## amorphous Ge16Sb33Ga35Se16
an ML model of a learned potential results
density: 5.2 g/cm^3

## In(101)/single-layer WSi2N4 junction
ML-r²SCAN+rVV10 with HSE06 band edges results
remark: this method failed a lab check
Schottky barrier to the conduction band: 0.8 eV

## UP2S7 (space group Fddd, #70)
ML-r²SCAN+rVV10 results
electron effective mass: 17 mₑ

## Mg3TeC2 (space group Cc, #9), (010) face
ML-r²SCAN+rVV10 results
ionization potential: 4.3 eV

## Bi2Se2S (space group R3m, #160), S-on-Bi antisite defect (SBi), defect formation energy minimized over growth conditions
ML-r²SCAN+rVV10 with HSE06 band edges results
remark: further charges may be stable
defect formation enthalpy with the Fermi energy at midgap: 1.2 eV

## HfRuIrSi (space group P-31m, #162)
ML-r²SCAN results
remark: without LO-TO splitting
highest-frequency Γ mode without LO–TO splitting: 319 1/cm

## Sr6FeNi4Rh2 (space group Cmmm, #65)
ML-r²SCAN results
shear elastic modulus: 21 GPa

## a-As27Ge22S11Te40
an ML model of a learned potential results
density: 4.8 g/cm^3

## HfPt3–4H-SiC(0001) interface
ML-r²SCAN with HSE06 band edges results
remark: this method failed a lab check
Schottky barrier to the conduction band: 1.7 eV

## BaPd3Ag2 (space group P6/mmm, #191)
ML-r²SCAN results
predicted VBM–CBM gap: 0.0 eV

## Ag2ZrSe3 (space group C2/m, #12)
ML-r²SCAN+rVV10 results
electron effective mass: 1.0 mₑ

## SrCa4P8 (space group C2/m, #12), P-site C (CP)
ML-DD-RSH-CAM results
remark: further charges may be stable
trap level Et − Ev (0/1−): 0.8 eV

## Fm-3m HfO2(111)/Pnma SrSnO3(001) heterointerface
ML-r²SCAN+rVV10 with HSE06 band edges results
VBM of the film relative to the substrate: 0.5 eV

## ordered Mg0.8Cd0.2O (space group I-4m2, #119), H interstitial (H_i), defect formation energy minimized over growth conditions
ML-r²SCAN with HSE06 band edges results
remark: further charges may be stable
defect formation enthalpy with the Fermi energy at midgap: 0.6 eV

## Ti16In4BiN17 (space group R-3m, #166)
ML-r²SCAN results
shear elastic modulus: 91 GPa

## MnTi7S16 (space group P21/m, #11), (20-1) face
ML-RPBE results
carbon adsorption energy calculated with the RPBE functional: 3.7 eV

## Sc8Sb5Se (space group C2, #5)
ML-r²SCAN results
bulk modulus B0: 75 GPa

## SnV2O4 (space group Fd-3m), (100) surface
ML-r²SCAN+U results
surface energy γ: 1.0 J/m2

## Pb0.5Ba0.5SnO3/NaSbO3 interface, pseudomorphic on BaSn0.5Ge0.5O3(001)
an ML model of a dielectric-dependent hybrid + SOC results
remark: this method failed a lab check
CBM of the second layer relative to the first layer: -1.0 eV

## a-Al0.84Si0.16OxNy (N/(N+O) = 0.17)
ML-r²SCAN results
remark: a learned potential made the glass
formation energy: -2.7 eV/atom

## RbPuCl4 (space group P21/c, #14)
ML-r²SCAN+rVV10 results
electron effective mass: 20 mₑ

## C8H8N2O4S2 (space group P-1)
ML-r²SCAN+rVV10 results
predicted VBM–CBM gap: 3.0 eV

## Li4ZnAlAs3 (space group Cm, #8)
ML-r²SCAN results
formation energy from the elements: -0.7 eV/atom

## Fe2Ge (space group Pnma, #62), neutral Fe vacancy (VFe), under iron-rich conditions
ML-r²SCAN results
energy of formation: 0.5 eV